# Machine-learning estimates

crystal; theory; remark; mean cationic coordination number ⟨CN⟩
amorphous Si55Al45 oxynitride with 67% N; ML-r2SCAN+rVV10; a learned potential made the glass; 4.11
amorphous Sc42Ba35Zr23 oxynitride with 50% N; ML-r2SCAN+rVV10; a learned potential made the glass; 5.46